Surrogate-model predictions

ML-estimated HSE06 gives the beryllium-rhenium pair (Be_i–Re_Ga) in hexagonal GaN a pair binding energy for neutral defects (> 0 is attractive) of 2.18 eV. ML-predicted HSE06 gives Pt on Si's site next to a vacancy of C in 3C-SiC in F-43m a pair binding energy for (Pt_Si–V_C)²⁻ from Pt_Si²⁻ + V_C⁰ (> 0 is attractive) of 3.26 eV.